Estimates from a network trained on simulations for real and hypothetical materials.

[ML-r2SCAN] LiSr2Ge3 [Pnnm]: rigidity modulus = 30.9 GPa